Please note that all values here are machine-learned estimates of the indicated method's results, not actual calculations or measurements. Some random noise has been added.

For the Ta(110)/rock salt-type NaCl(001) junction incorporating 6.5e14 atoms/cm² of Cl (remark: not checked against measurements), we find the ML-estimated DFT-r2SCAN relaxed work of adhesion to be about 0.1 J/m2.
In the case of Al(111) bonded to molybdenum disilicide-type MoSi2(101) with 4.9e14 atoms/cm² of H in between (remark: this method has passed no lab check, and failed one on pairs that react), the work of separation from ML-estimated r2SCAN+rVV10 is 1.8 J/m2.
With exchange and correlation described by ML-estimated DFT-HSE06, the binding energy for neutral pair from neutral constituents (> 0 is attractive) for the platinum–niobium complex (Pt<sub>i</sub>–Nb<sub>i</sub>) in beta-Ga<sub>2</sub>O<sub>3</sub> (C2/m) is 1.2 eV.
For reference, the ML-estimated DFT-HSE06 interstitial-to-cluster binding energy for the defect in α-germanium made by adding a single Pt interstitial to a vacancy whose nearest neighbours include one Te (remark: all defects neutral) is 3.31 eV.
The entry for Ru at an interstitial site at the interface of YPt2 on Si(110) (remark: an idealized interface) records the ML-estimated DFT-r2SCAN energy of segregation (dopant at the optimal interface site minus dopant in the semiconductor) as -1.9 eV.
Density functional theory with ML-estimated DFT-HSE06 puts the E_b (neutral pair from neutral constituents, positive if bound) for the (Br_O + Ba_Sc) complex in cubic scandia (Ia-3) at 4.74 eV.
For S occupying one Ge site sitting between the La (fcc) film and the Ge(100) surface (remark: an idealized interface), we find the ML-estimated DFT-r2SCAN solute segregation energy (energy with the dopant at its preferred interface site less that with it in the semiconductor) to be -5.6 eV.
When a film of CuAu(101) on CrB-type TaB(111) with 5.5 atoms of Al per square nanometre at the interface (remark: not checked against measurements) is treated with ML-estimated DFT-r2SCAN, the interfacial work of separation (both surfaces relaxed, impurity retained by the one that binds it more strongly) is about 2.4 J/m2.
For reference, the ML-estimated DFT-HSE06 binding energy (positive if they attract) (between neutral defects) for the (Pt_Si + F_Si) complex in Si-I is 2.0 eV.
The short answer is that the ML-estimated DFT-HSE06 binding energy of the added interstitial for an interstitial Li atom held at a cluster of four P substituted next to a vacancy in diamond cubic Si (remark: all defects neutral) is about 2.2 eV.
ML-estimated DFT-HSE06 | a S interstitial adjacent to Ni on the Hf site in ferroelectric orthorhombic HfO2 | binding energy (positive if they attract) (between neutral defects) | 3.8 eV
